Estimates for ideal, clean interfaces

Compound	Theory	Remark	Work of separation W_sep [J/m2]
I41/amd Sn(101) grown on Cmmm Ta5B6(111)	estimated r²SCAN+rVV10	-	2.6
Pm-3m NbO(100) grown on P-6m2 NbN(10-12)	estimated r²SCAN+rVV10	-	4.7
P63/mmc Na3P(10-10) grown on Immm CsS(010)	estimated r²SCAN+rVV10	-	0.3
Pm-3m ScPt(111) grown on P-3m1 PdTe2(0001)	estimated r²SCAN+rVV10	-	2.1
Fm-3m Na2Se(111) grown on I4/mmm Ba2SnO4(001)	estimated r²SCAN+rVV10	-	0.6
Pm-3m ScRh3(111) grown on Fm-3m Co2FeGa(100)	estimated r²SCAN+rVV10	-	4.3
C2/c Cu6Sn5(001) grown on Cmcm La3TaO7(001)	estimated r²SCAN+rVV10	this method failed a lab check: work of separation	1.2
P63/mmc Pt2Si3(0001) grown on Fm-3m ZrC(100)	estimated r²SCAN+rVV10	-	2.9
P4/mbm YB4(001) grown on Fd-3m ScNi2(100)	estimated r²SCAN+rVV10	-	5.3
Pnma SrNbO3(010) grown on Fm-3m TbAs(100)	estimated r²SCAN+rVV10	-	2.3
C2/m Pt3Si(10-1) grown on P63/mmc La(0001)	estimated r²SCAN+rVV10	-	3.9
P63/mmc Nb4AlC3(0001) grown on P4/mmm MnPt(001)	estimated r²SCAN+rVV10	-	4.3
P63/mmc MnAs(10-10) grown on Fm-3m Al(100)	estimated r²SCAN+rVV10	-	1.6
P6/mmm NbAu2(10-11) grown on P213 OsSi(100)	estimated r²SCAN+rVV10	this method failed a lab check: work of separation	4
Fm-3m YH2(111) grown on Pm-3m ScRh3(111)	estimated r²SCAN+rVV10	-	2.5
scheelite-type LiYF4(101) with a V(110) overlayer	estimated r²SCAN+rVV10	this method failed a lab check: a work of adhesion's change between two substrates	0.8